Surrogate-model predictions

compound	space group	case	theory	result
ferroelectric orthorhombic hafnium oxide	-	W(Hf)–Ti(Hf)	ML-HSE06	binding energy of the complex (> 0 is attractive) for neutral defects 0.13 eV
beta-silicon nitride	P63/m	Ta(Si)–I(N)	surrogate HSE06	binding energy of the complex (> 0 is attractive) for I(N)^+1 + Ta(Si)^+1 ⇌ (I(N)-Ta(Si))^+2 0.6 eV
monoclinic gallium oxide	-	Sn(Ga)–Mo(Ga)	estimated HSE06	binding energy of the complex (> 0 is attractive) for Mo(Ga)^+3 + Sn(Ga)^+1 ⇌ (Mo(Ga)-Sn(Ga))^+4 -1.07 eV
hexagonal lanthanum oxide	-	N(O)–Mo(La)	estimated HSE06	binding energy of the complex (> 0 is attractive) for Mo(La)^-3 + N(O)^-1 ⇌ (Mo(La)-N(O))^-4 0.04 eV
zinc-blende Si0.5Ge0.5	-	P(Ge)–H(Si), an ordered alloy	ML-HSE06	binding energy of the complex (> 0 is attractive) for EF at the VBM 0.68 eV
wurtzite aluminum nitride	-	Co(i)–Si(N)	ML-estimated HSE06	binding energy of the complex (> 0 is attractive) for Si(N)^0 + Co(i)^+1 ⇌ (Si(N)-Co(i))^+1 1.42 eV
theta-alumina	-	Sb(Al)–Ca(Al)	surrogate HSE06	binding energy of the complex (> 0 is attractive) for Ca(Al)^-1 + Sb(Al)^0 ⇌ (Ca(Al)-Sb(Al))^-1 0.2 eV
alpha-quartz SiO2	P3221	C on Si's site next to Sc on Si's site	ML-HSE06	binding energy of the complex (> 0 is attractive) for neutral defects 1.47 eV
bixbyite indium oxide	-	In(i)–Re(In)	ML-HSE06	binding energy of the complex (> 0 is attractive) for neutral defects 1.09 eV
2H-tungsten disulfide	P63/mmc	P(W)–Be(W)	ML-estimated HSE06	binding energy of the complex (> 0 is attractive) for Be(W)^-1 + P(W)^-1 ⇌ (Be(W)-P(W))^-2 -0.01 eV
diamond-cubic Ge	Fd-3m	F on Ge's site next to interstitial O	ML-HSE06	binding energy of the complex (> 0 is attractive) for neutral defects 1.14 eV
α-quartz germanium dioxide	P3121	P(Ge)–Nb(Ge)	ML-HSE06	binding energy of the complex (> 0 is attractive) for neutral defects 1.22 eV